Values estimated by a neural network for materials that may not exist

Q: What does ML-DFT (r2SCAN) give for GaRu$_{2}$Sc$_{2}$ (space group #127)?
A: The absorption cross section per unit volume of a small sphere in water from 400 to 700 nm is 12 μm²/μm³.

Q: What does ML-DFT (r2SCAN) give for AuMg$_{8}$Rh$_{2}$ (space group #12)?
A: The absorption cross section per unit volume of a small sphere in water from 400 to 700 nm is 18 μm²/μm³.

Task: estimate the ML-DFT (r2SCAN) result for Cu$_{4}$HfSi$_{4}$Zr$_{4}$ (space group #87).
Answer: absorption cross section per unit volume of a small sphere in water from 400 to 700 nm 14 μm²/μm³

Task: estimate the ML-DFT (r2SCAN) result for MnRu$_{5}$Zr$_{6}$ (space group #71).
Answer: absorption cross section per unit volume of a small sphere in water from 400 to 700 nm 10 μm²/μm³

Q: What does ML-DFT (r2SCAN) give for Bi$_{5}$Co$_{12}$ (space group #155)?
A: The absorption cross section per unit volume of a small sphere in water from 400 to 700 nm is 14 μm²/μm³.

Task: estimate the ML-DFT (r2SCAN) result for B$_{4}$MoTh (space group #65).
Answer: absorption cross section per unit volume of a small sphere in water from 400 to 700 nm 11 μm²/μm³

Q: What does ML-r2SCAN+rVV10 give for AgBa$_{2}$Pt (space group #160)?
A: The absorption cross section per unit volume of a small sphere in water from 400 to 700 nm is 25 μm²/μm³.

Task: estimate the ML-DFT (r2SCAN) result for Ag$_{6}$AlZn (space group #123).
Answer: absorption cross section per unit volume of a small sphere in water from 400 to 700 nm 25 μm²/μm³

Task: estimate the ML-DFT (r2SCAN) result for GaNi$_{2}$P (space group #14).
Answer: absorption cross section per unit volume of a small sphere in water from 400 to 700 nm 14 μm²/μm³

Task: estimate the ML-DFT (r2SCAN) result for Ag2Nb3SeS6 (space group Amm2).
Answer: absorption cross section per unit volume of a small sphere in water from 400 to 700 nm 7.9 μm²/μm³

Q: What does ML-DFT (r2SCAN) give for YPt2Al9 (space group R-3m)?
A: The absorption cross section per unit volume of a small sphere in water from 400 to 700 nm is 10 μm²/μm³.

Q: What does ML-DFT (r2SCAN) give for Bi$_{2}$CdSc$_{6}$ (space group #189)?
A: The absorption cross section per unit volume of a small sphere in water from 400 to 700 nm is 17 μm²/μm³.

Q: What does ML-DFT (r2SCAN) give for Mg5Hf (space group C2/m)?
A: The absorption cross section per unit volume of a small sphere in water from 400 to 700 nm is 11 μm²/μm³.

Task: estimate the ML-DFT (r2SCAN) result for Cu$_{2}$La$_{3}$Pt$_{7}$ (space group #166).
Answer: absorption cross section per unit volume of a small sphere in water from 400 to 700 nm 14 μm²/μm³

Q: What does ML-DFT (r2SCAN) give for SnZn (space group #11)?
A: The absorption cross section per unit volume of a small sphere in water from 400 to 700 nm is 6.4 μm²/μm³.

Q: What does ML-DFT (r2SCAN) give for CSbSc$_{4}$Si (space group #63)?
A: The absorption cross section per unit volume of a small sphere in water from 400 to 700 nm is 14 μm²/μm³.